However they are worded, all statements below give machine-learned estimates of the named method's results, not calculations or measurements. Some random noise has been added.

For a Sc interstitial paired with an Ag interstitial in 2H-molybdenum disulfide (P63/mmc, #194), the complex binding energy (energy cost of separating the pair) for neutral defects at the estimated HSE06 hybrid DFT level of theory is 0.3 eV.
For reference, the estimated HSE06 hybrid DFT binding energy of the complex (> 0 is attractive) for neutral pair from neutral constituents for a Coᵢ-Coᵢ pair in zinc-blende gallium antimonide is 1.38 eV.
The estimated HSE06 hybrid DFT functional places the binding energy (positive if they attract) (between neutral defects) for B_Si-Ge_Si in alpha-quartz SiO2 (P3221, No. 154) at about 1.43 eV.
We report the estimated HSE06 hybrid DFT neutral-pair binding energy (positive when the pair is more stable than its separate neutral parts) for a complex of one Pd atom in place of a host W atom and a vacancy left by a missing W atom at nearest-neighbour separation in monolayer WS2 as 0.9 eV.
The value we adopt for the estimated HSE06 hybrid DFT binding energy of the complex (neutral defects, energy cost of separating the pair) of titanium-site sodium adjacent to titanium-site tungsten (Na(Ti)–W(Ti)) in anatase TiO2 is 2.1 eV.
Here the binding energy (positive if they attract) (between neutral defects) for a nearest-neighbor W_B–O_As pair in cubic BAs (No. 216) is given by estimated HSE06 hybrid DFT as 2.74 eV.
Within estimated HSE06 hybrid DFT, the association energy for neutral defects (positive = bound) for As on O's site next to Hf on Al's site in theta-Al2O3 (C2/m) comes to about 2.5 eV.
